O (Cmce, orthorhombic) by ML-r2SCAN+D4 -> bulk modulus 18.2 GPa
ScNi2(100)/BaSiN2(010) contact by ML-r2SCAN+rVV10 with HSE06 band edges (remark: this method failed a lab check) -> electron barrier 1.84 eV
ReSi2O6 (P-31m, trigonal) by ML-DFT-r2SCAN -> estimated band gap 1.60 eV
Cr(110)–CuAlO2(01−12) (delafossite type) interface by ML-r2SCAN+rVV10 (remark: this method failed a lab check) -> work of separation 2.05 J/m²
(10-11)-oriented Rh2V surface (P63/mmc, hexagonal) by ML-DFT-r2SCAN -> surface energy 2.48 J/m²
β-AlGaO3/β-Ga1.25Al0.75O3 grown on β-Al0.5Ga1.5O3(−201) by an ML model of a dielectric-dependent hybrid with spin–orbit coupling (remark: this method failed a lab check) -> hole barrier from the first layer into the second -0.07 eV
Ba(110)–Ga2O3(0001) (corundum structure) interface by ML-r2SCAN+rVV10 (remark: this method failed a lab check) -> work of separation 2.01 J/m²
amorphous As26Sb25Ge10S39 by ML-r2SCAN+D3 (remark: a learned potential made the glass) -> formation energy -0.08 eV/atom
Ta2Se/single-layer MoSSe (Se side down) contact by ML-r2SCAN+rVV10 -> unrelaxed work of separation 0.34 J/m²
Cr4NiZnSe8 (F-43m, cubic) by ML-DFT-r2SCAN -> energy of formation -0.77 eV per atom
amorphous SiO2/HfO2 stack with an oxide layer whose cations are 50% tin and 50% rubidium by ML-DFT-r2SCAN (remark: a learned potential made the glass; this method failed a lab check; the HfO2 is largely crystalline) -> threshold shift -1.070 V
Im-3m Mo(111) on Pbca PdS2(001) by ML-r2SCAN+rVV10 (remark: this method failed a lab check) -> work of separation 2.77 J/m²